These calculated values have been blurred a little, so none is exact

1. wurtzite GaN, complex of the F_i defect and the P_N substitutional defect at nearest-neighbour separation: approximate HSE06 (remark: F_i can rearrange into a lower defect) binding energy (positive if they attract) (P_N(0) + F_i(+1) → P_N–F_i(+1)) 1.85 eV
2. monoclinic HfO2, Sr_Hf-Cu_i complex: approximate HSE06 association energy for Sr_Hf(-2) + Cu_i(+2) → Sr_Hf–Cu_i(0) 0.91 eV
3. β-Ga2O3, nearest-neighbour pair of Be substituting for Ga and a single Ti atom replacing Ga: approximate HSE06 (remark: the host may rearrange around Be_Ga–Ti_Ga(+2)) position of the +2/+1 level above the VBM 0.13 eV
4. monoclinic ZrO2 (P21/c), Sc_Zr-Si_Zr pair: approximate HSE06 (remark: some electrons of Sc_Zr–Si_Zr(-3) may be the host's own; some electrons of Si_Zr(-2) may be the host's own) charge-conserving binding energy for Sc_Zr(-1) + Si_Zr(-2) → Sc_Zr–Si_Zr(-3) 0.14 eV